InAsP (93.75% P)/HgCdS (56.25% Hg) on GaAs(001) by ML-HSE06 + spin-orbit coupling -> predicted band gap Eg of InAs0.0625P0.9375 1.35 eV
GaSb/In0.5Ga0.5As0.4375Sb0.5625 on GaSb(110) by ML-HSE06 + spin-orbit coupling -> predicted band gap Eg of GaSb 0.58 eV
GaPSb (50% Sb)/Al0.3125Ga0.6875As0.6875P0.3125 on GaAs(001) by ML-HSE06 + spin-orbit coupling -> predicted band gap Eg of GaP0.5Sb0.5 1.22 eV
In0.9375Ga0.0625As0.9375Sb0.0625/InGaSb (31.25% In) on Al0.3125Ga0.6875Sb(001) by ML-HSE06 + spin-orbit coupling -> predicted band gap Eg of In0.9375Ga0.0625As0.9375Sb0.0625 0.159 eV
InGaSb (18.75% In)/GaAsSb (87.5% Sb) on InAs(110) by ML-HSE06 + spin-orbit coupling -> predicted band gap Eg of In0.1875Ga0.8125Sb 0.454 eV
GaAsSb (43.75% Sb)/AlGaSb (31.25% Al) on GaAs(110) by ML-HSE06 + spin-orbit coupling -> predicted band gap Eg of GaAs0.5625Sb0.4375 0.76 eV
In0.5Al0.0625Ga0.4375As/AlAsSb (93.75% Sb) on GaSb(001) by ML-HSE06 + spin-orbit coupling -> predicted band gap Eg of In0.5Al0.0625Ga0.4375As 0.311 eV
AlGaP (81.25% Al)/In0.25Al0.1875Ga0.5625P on GaP(001) by ML-HSE06 + spin-orbit coupling -> predicted band gap Eg of Al0.8125Ga0.1875P 2.22 eV
InAlAs (56.25% In)/InGaAs (62.5% In) on In0.5625Al0.4375As(001) by ML-HSE06 + spin-orbit coupling -> predicted band gap Eg of In0.5625Al0.4375As 1.28 eV
CdSSe (93.75% Se)/InAlP (50% In) on GaSb(001) by ML-HSE06 + spin-orbit coupling -> predicted band gap Eg of CdS0.0625Se0.9375 1.35 eV
In0.375Ga0.625As0.375Sb0.625/Hg0.0625Cd0.375Mg0.5625S0.875Te0.125 on MgSe0.875Te0.125(001) by ML-HSE06 + spin-orbit coupling -> predicted band gap Eg of In0.375Ga0.625As0.375Sb0.625 0.338 eV
CdSe/In0.625Al0.375As0.8125P0.1875 on InP(001) by ML-HSE06 + spin-orbit coupling -> predicted band gap Eg of CdSe 1.28 eV
GaAs/ZnCdS (68.75% Zn) on GaAs(001) by ML-HSE06 + spin-orbit coupling -> predicted band gap Eg of GaAs 1.32 eV
Zn0.625Mg0.375S0.875Te0.125/Ge on Si(110) by ML-HSE06 + spin-orbit coupling -> predicted band gap Eg of Zn0.625Mg0.375S0.875Te0.125 2.49 eV
GaAsP (87.5% P)/InAlP (37.5% In) on GaP(001) by ML-HSE06 + spin-orbit coupling -> predicted band gap Eg of GaAs0.125P0.875 2.14 eV
Al0.1875Ga0.8125As0.75P0.25/Al0.5Ga0.5As0.5P0.4375Sb0.0625 on GaAs(001) by ML-HSE06 + spin-orbit coupling -> predicted band gap Eg of Al0.1875Ga0.8125As0.75P0.25 1.73 eV
CdTe/CdMgTe (25% Cd) on ZnTe(001) by ML-HSE06 + spin-orbit coupling -> predicted band gap Eg of CdTe 1.15 eV
Al0.0625Ga0.9375As0.8125Sb0.1875/In0.0625Al0.9375As0.5Sb0.5 on GaAs0.8125Sb0.1875(001) by ML-HSE06 + spin-orbit coupling -> predicted band gap Eg of Al0.0625Ga0.9375As0.8125Sb0.1875 1.02 eV
GaAsSb (6.25% Sb)/AlGaAs (93.75% Al) on GaAs(110) by ML-HSE06 + spin-orbit coupling -> predicted band gap Eg of GaAs0.9375Sb0.0625 1.16 eV
InAlAs (43.75% In)/Cd0.9375Mg0.0625S0.875Te0.125 on InP(001) by ML-HSE06 + spin-orbit coupling -> predicted band gap Eg of In0.4375Al0.5625As 1.55 eV
GaAsP (6.25% P)/GaAsP (75% P) on GaAs(001) by ML-HSE06 + spin-orbit coupling -> predicted band gap Eg of GaAs0.9375P0.0625 1.35 eV
HgMgO (50% Hg)/InAlSb (43.75% In) on InP(001) by ML-HSE06 + spin-orbit coupling -> predicted band gap Eg of Hg0.5Mg0.5O 1.89 eV
Al0.4375Ga0.5625As/In0.0625Al0.1875Ga0.75P on GaAs(001) by ML-HSE06 + spin-orbit coupling -> predicted band gap Eg of Al0.4375Ga0.5625As 1.93 eV
In0.6875Al0.3125As/In0.0625Al0.625Ga0.3125Sb on Al0.125Ga0.875Sb(110) by ML-HSE06 + spin-orbit coupling -> predicted band gap Eg of In0.6875Al0.3125As 0.58 eV
InGaP (37.5% In)/In0.0625Al0.75Ga0.1875As on GaAs(001) by ML-HSE06 + spin-orbit coupling -> predicted band gap Eg of In0.375Ga0.625P 1.96 eV
In0.625Ga0.375P/Zn0.5625Mg0.4375S0.25Se0.75 on GaAs(001) by ML-HSE06 + spin-orbit coupling -> predicted band gap Eg of In0.625Ga0.375P 1.75 eV
In0.125Al0.6875Ga0.1875N/GaN on GaN(10−10) by ML-HSE06 + spin-orbit coupling -> predicted band gap Eg of In0.125Al0.6875Ga0.1875N 3.85 eV
AlGaAs (25% Al)/InGaP (43.75% In) on In0.4375Ga0.5625As(001) by ML-HSE06 + spin-orbit coupling -> predicted band gap Eg of Al0.25Ga0.75As 1.10 eV
AlAsP (43.75% P)/Ge on GaAs(001) by ML-HSE06 + spin-orbit coupling -> predicted band gap Eg of AlAs0.5625P0.4375 1.91 eV
Al0.875Ga0.125As0.875P0.125/AlAs on GaAs(001) by ML-HSE06 + spin-orbit coupling -> predicted band gap Eg of Al0.875Ga0.125As0.875P0.125 1.97 eV
MgTe/Zn0.75Cd0.25Te on CdTe(001) by ML-HSE06 + spin-orbit coupling -> predicted band gap Eg of MgTe 2.94 eV
Cd0.9375Mg0.0625S/Zn0.125Cd0.25Mg0.625Se on InP(001) by ML-HSE06 + spin-orbit coupling -> predicted band gap Eg of Cd0.9375Mg0.0625S 2.21 eV